Machine-learning estimates, not calculations

1. LuRh2 (110)/rhodium (111) interface: surrogate r2SCAN+rVV10 work of interfacial separation 3.95 J/m^2
2. ZrMo2 (100)/ScRh3 (110) interface: surrogate r2SCAN+rVV10 work of interfacial separation 5.24 J/m^2